formula; symmetry; functional; estimated band gap [eV]
Cu4GeSb4; I4/m; ML-r²SCAN+rVV10; 0.00